Estimates, from a fitted model

In contrast, Ag3 S3 Sc1 has an ML-estimated fundamental gap of 1.52 electron-volts.

At room temperature, Hg1 S4 Si1 Sr1 has an ML-estimated band gap of 3.30 electron-volts.